Surrogate-model predictions

With ML-estimated r2SCAN+rVV10, we obtain for La(111) in contact with LiF(110) (remark: this method failed a lab check: a work of adhesion's change between two substrates) an interfacial cleavage energy of 0.7 J/m2.

Calculations on a film of rhombohedral Ni3S2(10-11) on tetragonal AgAuF4(100) with ML-estimated r2SCAN+rVV10 (remark: this method failed a lab check: work of separation) yield a work of separation (WoS) of 0.7 J/m2.

Calculations on Fd-3m Ti2C(100) on Fd-3m Ge(100) with ML-estimated r2SCAN+rVV10 (remark: this method failed a lab check: work of separation) yield a work of separation (WoS) of 2.7 J/m2.

With ML-estimated r2SCAN+rVV10, we obtain for a film of tetragonal Cr5B3(112) on α-Pa(101) a work of separation (WoS) of 4.8 J/m2.

With ML-estimated r2SCAN+rVV10, we obtain for a film of tetragonal HfH2(112) on fcc Rh(110) a work of separation (WoS) of 4.1 J/m2.

Calculations on a film of cubic CdTe(110) on trigonal HfS2(0001) with ML-estimated r2SCAN+rVV10 yield a work of separation (WoS) of 0.2 J/m2.

Calculations on a film of bcc Ta(100) on tetragonal FePt(101) with ML-estimated r2SCAN+rVV10 yield a work of separation (WoS) of 4.5 J/m2.

Calculations on a film of CsCl-type NdZn(100) on cubic GaAs(100) with ML-estimated r2SCAN+rVV10 (remark: this method failed a lab check: work of separation) yield a work of separation (WoS) of 2.5 J/m2.